Estimated by a model fitted to DFT

When a N_i interstitial beside As in place of one Al atom in wurtzite AlN is calculated with estimated HSE06, the binding energy with the Fermi level at the valence band's top is -2.03 eV.

We ran surrogate HSE06 on the Al_Hf-Te_O complex in Hf0.5Zr0.5O2 in hafnia's polar orthorhombic form, with Hf and Zr in alternate (001) planes and found that its association energy for Al_Hf(-1) + Te_O(+2) → Al_Hf–Te_O(+1) is 2.07 eV.

When a complex of C replacing an O atom and Sr replacing an Y atom in bixbyite Y2O3 is calculated with surrogate HSE06, the binding energy for C_O(0) + Sr_Y(-1) → C_O–Sr_Y(-1) is 0.23 eV.

When Fe substituting for Al in the first coordination shell of Hf occupying one Al site in corundum (Al2O3) is calculated with surrogate HSE06, the energy lowering upon pairing, Fe_Al(-1) + Hf_Al(0) → Fe_Al–Hf_Al(-1) is 1.17 eV.

When the Mn_Si-Pd_Si complex in diamond cubic Si (space group Fd-3m) is calculated with ML-HSE06, the binding energy (Fermi level at the conduction band's bottom) is 1.07 eV.

We ran estimated HSE06 on Zn occupying one Si site and substitutional K on the Si site on neighbouring sites in beta-Si3N4 and found that its binding energy (positive if they attract) (K_Si(-3) + Zn_Si(-2) → K_Si–Zn_Si(-5)) is -2.16 eV.

We ran ML-estimated HSE06 on F on the O sublattice next to Al on the Cu sublattice in cuprite Cu2O and found that its fixed-charge binding energy (q = +1) is 1.31 eV.

We ran ML-HSE06 on a Cu atom at an interstitial site next to interstitial Cu in wurtzite GaN (space group P63mc) and found that its binding energy (attraction positive) for Cu_i(+1) + Cu_i(+2) → Cu_i–Cu_i(+3) is -0.6 eV.

When Se at a site normally held by Si and one Ge atom in place of a host Si atom side by side in 3C-SiC (space group F-43m) is calculated with ML-estimated HSE06, the binding energy (positive if they attract) (Ge_Si(0) + Se_Si(+1) → Ge_Si–Se_Si(+1)) is -0.04 eV.

We ran ML-predicted HSE06 on the Si_Ti-Sn_Ti complex in anatase TiO2 and found that its binding energy (positive if they attract) (Fermi level at the conduction band's bottom) is 0.09 eV.

We ran surrogate HSE06 on Si occupying one Be site paired with Zr occupying one Be site at nearest-neighbour distance in wurtzite BeO (space group P63mc) and found that its binding energy for Si_Be(0) + Zr_Be(0) → Si_Be–Zr_Be(0) is 1.62 eV.

When Al replacing a Ga atom next to a Ni atom at an interstitial site in β-Ga2O3 is calculated with ML-estimated HSE06, the binding energy (attraction positive) for Al_Ga(0) + Ni_i(+2) → Al_Ga–Ni_i(+2) is 0.01 eV.

When a vacancy of O next to interstitial Li in m-ZrO2 is calculated with ML-predicted HSE06, the equilibrium binding energy at the host's own trapped hole's level is -0.11 eV.

When the Be-on-Mo substitution immediately neighbouring Y on the Mo sublattice in 2H-MoS2 is calculated with ML-estimated HSE06, the neutral complex dissociation energy is 1.39 eV.

When Ni on the Ga site next to a vacancy on the As site in In0.5Ga0.5As, with In and Ga in alternate (001) planes (the real alloy is mostly random) is calculated with estimated HSE06, the binding energy of the 0 complex is 0.67 eV.

When a Cd_Zn substitution paired with a vacancy on the Zn site in crystalline InGaZnO4, with Ga and Zn ordered in rows is calculated with estimated HSE06, the binding energy (positive if they attract) (Fermi level at mid-gap) is 0.12 eV.

We ran ML-predicted HSE06 on the 1NN complex of S at a site normally held by P with one Re atom in place of a host In atom in zinc-blende InP and found that its fixed-charge binding energy (q = +2) is -0.27 eV.

We ran ML-predicted HSE06 on P on Si's site next to interstitial Si in α-quartz SiO2 and found that its binding energy for P_Si(-1) + Si_i(0) → P_Si–Si_i(-1) is 2.58 eV.

When Sc at a site normally held by Hf as a nearest neighbour of Ta substituting for Hf in monoclinic HfO2 (space group P21/c) is calculated with estimated HSE06, the binding energy (positive if they attract) (Fermi level at the conduction band's bottom) is -0.15 eV.

We ran ML-estimated HSE06 on the nearest-neighbour configuration of Zn occupying one Si site and B occupying one Si site in sinoite (Si2N2O) and found that its stabilization energy of the pair in B_Si(0) + Zn_Si(0) → B_Si–Zn_Si(0) is 1 eV.

We ran estimated HSE06 on Ga at a site normally held by N as a nearest neighbour of F on the N sublattice in cubic BN and found that its complex binding energy for total charge +2 is 0.91 eV.

When substitutional F on the Ge site adjacent to As occupying one Ge site in diamond-cubic Ge (space group Fd-3m) is calculated with ML-HSE06, the equilibrium binding energy at mid-gap is 1.08 eV.

We ran estimated HSE06 on one Co atom in an interstitial position adjacent to S substituting for O in c-In2O3 and found that its binding energy at E_F = the host's own trapped hole's level is -3.89 eV.

We ran ML-estimated HSE06 on the Si_Ca-O_i pair in fluorite CaF2 and found that its pair binding energy (Si_Ca(+2) + O_i(-1) → Si_Ca–O_i(+1)) is 1.77 eV.

When Al on W's site next to O on S's site in bulk 2H-WS2 is calculated with surrogate HSE06, the pair binding energy at total charge -2 is 0.35 eV.

We ran surrogate HSE06 on interstitial H beside La on the O site in hexagonal La2O3 and found that its binding energy of the +2 complex is 1.03 eV.

We ran estimated HSE06 on the P_Zn substitutional defect next to In substituting for Zn in wurtzite ZnO (space group P63mc) and found that its energy released by the reaction In_Zn(+1) + P_Zn(+3) → In_Zn–P_Zn(+4) is -1.26 eV.

We ran ML-HSE06 on Ge on Cd's site next to I on Te's site in sphalerite-type CdTe and found that its energy gain upon Ge_Cd(+2) + I_Te(+1) → Ge_Cd–I_Te(+3) is -0.77 eV.

When the Mn_i defect in the first coordination shell of Sb occupying one Si site in hafnon, HfSiO4 is calculated with surrogate HSE06, the binding energy (Fermi level at the valence band's top) is -1.69 eV.